Within ML-r2SCAN+rVV10, the hafnium(0001)/iridium oxide (101) interface (remark: this method failed a lab check) is found to have an ideal work of separation (W$_{sep}$) of 6.11 J m⁻².
the silver(001)/titanium carbide (110) interface was studied in ML-r2SCAN+rVV10 (remark: this method failed a lab check), where its ideal work of separation (W$_{sep}$) equals 2.37 J m⁻².
Within ML-r2SCAN+rVV10, the barium(110)/zirconium monosilicide (210) interface (remark: this method failed a lab check) is found to have an ideal work of separation (W$_{sep}$) of 1.49 J m⁻².
the lead(001)/lead(II) oxide (001) interface was studied in ML-r2SCAN+rVV10 (remark: this method failed a lab check), where its ideal work of separation (W$_{sep}$) equals 0.30 J m⁻².
Within ML-r2SCAN+rVV10, the rhodium(001)/lithium fluoride (110) interface (remark: this method failed a lab check) is found to have an ideal work of separation (W$_{sep}$) of 0.71 J m⁻².
Within ML-r2SCAN+rVV10, the copper(111)/aluminum fluoride (11−20) interface (remark: this method failed a lab check) is found to have an ideal work of separation (W$_{sep}$) of 0.28 J m⁻².
Within ML-r2SCAN+rVV10, Pd(001) on N-ended Ti3AlN(001) (antiperovskite structure) (remark: this method failed a lab check) is found to have an ideal work of separation (W$_{sep}$) of 4.28 J m⁻².
Within ML-r2SCAN+rVV10, the gold(111)/tantalum pentoxide (100) interface (remark: this method failed a lab check) is found to have an ideal work of separation (W$_{sep}$) of 0.58 J m⁻².
the lead(001)/Sr-ended strontium stannate (010) interface was studied in ML-r2SCAN+rVV10 (remark: this method failed a lab check), where its ideal work of separation (W$_{sep}$) equals 0.47 J m⁻².
Within ML-r2SCAN+rVV10, the chromium(110)/copper aluminum oxide (01−12) interface (remark: this method failed a lab check) is found to have an ideal work of separation (W$_{sep}$) of 2.05 J m⁻².
Within ML-r2SCAN+rVV10, the AgMg(110)/K-ended potassium magnesium fluoride (001) interface (remark: this method failed a lab check) is found to have an ideal work of separation (W$_{sep}$) of 0.32 J m⁻².
Ru(0001) on TaSi2(11−21) (C40 structure) was studied in ML-r2SCAN+rVV10 (remark: this method failed a lab check), where its ideal work of separation (W$_{sep}$) equals 4.90 J m⁻².